| Compound | Symmetry | Theory | λ × ρ0 [×10⁻¹⁶ Ω m²] |
|---|---|---|---|
| Cs2Ag2VS4 | C222 | ML-r²SCAN+rVV10 | 191 |
| Hf2PtSb | P21/m | ML-r²SCAN | 20.6 |